Estimates for ideal, clean interfaces

ML-estimated r2SCAN+rVV10 run on Pm-3m RuAl(110) on Fm-3m PrN(100) (remark: this method failed a lab check: work of separation) finished: work of separation = 2.1 J/m²
ML-estimated r2SCAN+rVV10 run on P-3m1 PtSe2(0001) on Fd-3m LaPt2(111) finished: work of separation = 1.7 J/m²
ML-estimated r2SCAN+rVV10 run on zirconium germanate (001) [I4₁/a]/indium monoselenide (0001) [R3m] finished: work of separation = 0.3 J/m²
ML-estimated r2SCAN+rVV10 run on Fm-3m Rb2PtCl6(111) on Fd-3m Ge(111) finished: work of separation = 0.6 J/m²
ML-estimated r2SCAN+rVV10 run on niobium phosphide (103) [I4₁md]/gallium nitride (101̄0) [P6₃mc] (remark: this method failed a lab check: work of separation) finished: work of separation = 1.8 J/m²
ML-estimated r2SCAN+rVV10 run on P63/mmc MoTe2(0001) on P-62m NaO(10-10) finished: work of separation = 0.4 J/m²
ML-estimated r2SCAN+rVV10 run on PrPt₂(100) [Fd3̄m]/germanium selenide (001) [Pnma] (remark: this method failed a lab check: work of separation) finished: work of separation = 1.9 J/m²
ML-estimated r2SCAN+rVV10 run on molybdenum dioxide (101) [P4₂/mnm]/RbO(011) [Immm] (remark: this method failed a lab check: work of separation) finished: work of separation = 0.6 J/m²